Estimated by a model fitted to DFT

SiC, Zn_Si–V_Si complex in the -2 charge state, 4H | surrogate r2SCAN | migration enthalpy 3.68 eV
wurtzite GaN, Hf_Ga-V_Ga pair | ML-estimated HSE06 (remark: shallow levels aren't counted) | E(-1/-2) − E_VBM 1.83 eV
α-Al2O3, Hf_Al-Y_Al complex | ML-predicted HSE06 | binding energy (positive if they attract) (Fermi level at the conduction band's bottom) 0.9 eV
zinc-blende InP [F-43m], C_In-La_In complex | surrogate HSE06 | neutral complex dissociation energy 0.48 eV